triclinic Li2SbS3(110) surface (space group P-1); an ML model of the study of adsorption in HSE06 (starting from r²SCAN+rVV10's structures); DFT-HSE06 adsorption energy of atomic sulfur 0.76 eV
hexagonal Ba2RhAg(0001) surface (space group P63/mmc); ML-RPBE; ΔE_N (RPBE) 0.54 eV
orthorhombic Sc5Ru6Al(105) surface (space group Immm); ML-BEEF-vdW, on RPBE's structures; adsorption energy ΔE_C calculated with the BEEF-vdW functional 0.69 eV
tetragonal TaGeSb(001) surface (space group P4/nmm); ML-RPBE; ΔE_O (RPBE) 0.83 eV